All values below are estimates from a machine-learned model of what the named method would give, not calculations or measurements. Some random noise has been added.

For a complex of substitutional Re and a vacancy left by a missing Si atom at nearest-neighbour separation in silicon, we find the ML-estimated HSE06 binding energy (drop in energy from two distant neutral defects to one neutral pair) to be 2.4 eV.
According to ML-estimated HSE06, the pair stabilization energy (energy saved by combining two neutral defects into a neutral complex) for a complex of the Cu interstitial and one Co atom in place of a host Ge atom at nearest-neighbour separation in SiGe equals 1.70 eV.
For reference, the ML-estimated HSE06 trapping energy (energy released when the neutral cluster binds one more neutral interstitial) for the defect in silicon made by adding a single Au interstitial to a complex of one vacancy and four C on adjoining lattice sites is 3.53 eV.
Note that the ML-estimated HSE06 attachment energy (one extra neutral interstitial joining a neutral cluster, positive if bound) for the Pd interstitial trapped by a single As2V defect in germanium is 3.0 eV.
Our ML-estimated HSE06 estimate of the pairwise binding energy for Y occupying one Ge site directly beside the Sb-on-Ge substitution in SiGe (F-43m) (remark: all defects neutral) is about 1.6 eV.
According to ML-estimated HSE06, the neutral-pair binding energy (positive when the pair is more stable than its separate neutral parts) for N on the Si sublattice adjacent to Na occupying one Ge site in SiGe, ordered as zinc blende (the real alloy is random) equals 2.67 eV.
Property: defect-defect binding energy; system: one Ag atom in an interstitial position immediately neighbouring a single Ag atom replacing Ge in SiGe, ordered as zinc blende (the real alloy is random) (remark: all defects neutral); ML-estimated HSE06 value: 1.3 eV.
Within ML-estimated HSE06, the total binding energy (neutral cluster relative to all its separate neutral parts, positive if bound) for the vacancy-centred SbBe2V cluster in Ge comes to 3.4 eV.
The entry for an interstitial N atom adjacent to Cl on a host lattice site in germanium records the ML-estimated HSE06 neutral binding energy (referenced to the two isolated neutral defects, positive if pairing is favoured) as 2.1 eV.
The ML-estimated HSE06 complex binding energy (sum of the two neutral formation energies minus that of the neutral pair) for the first-neighbour pair formed by one Cr atom in place of a host Si atom and Pt on the Ge sublattice in SiGe, ordered as zinc blende (the real alloy is random) is about 0.5 eV.
Result for the Ni interstitial next to a substitutional F atom in silicon, ML-estimated HSE06 level, pair stabilization energy (energy saved by combining two neutral defects into a neutral complex): 3.0 eV.
Within ML-estimated HSE06, the capture energy (drop in energy on adding one neutral interstitial to the neutral cluster) for an interstitial Au atom trapped by the dopant-decorated vacancy Se3V in Ge (Fd-3m) comes to 2.98 eV.
The entry for a vacant site bordered by three S in substitutional positions in Ge (Fd-3m) after capturing H at an interstitial site (remark: all defects neutral) records the ML-estimated HSE06 incremental interstitial binding energy as 2.39 eV.
What does ML-estimated HSE06 give for the neutral-state binding energy of an interstitial Li atom adjacent to one S atom in an interstitial position in germanium? 1.0 eV.
Based on ML-estimated HSE06, the association energy (energy released on pairing, with all species neutral) for the nearest-neighbour pair of the H_Ge substitutional defect and a substitutional Se atom in Ge is estimated at 2.0 eV.
Using ML-estimated HSE06, we find that the defect-pair binding energy for the 1NN complex of one As atom in place of a host Ge atom with an extra S atom between lattice sites in SiGe, ordered as zinc blende (the real alloy is random) (remark: all defects neutral) is 0.7 eV.
Turning to W at a site normally held by Si with W on the Ge sublattice as its nearest neighbour in SiGe, ordered as zinc blende (the real alloy is random) (remark: all defects neutral), the ML-estimated HSE06 defect-pair binding energy amounts to about 1.44 eV.
With exchange and correlation described by ML-estimated HSE06, the neutral complex binding energy for Zr at an interstitial site adjacent to substitutional N on the Si site in SiGe (F-43m) is about 2.32 eV.
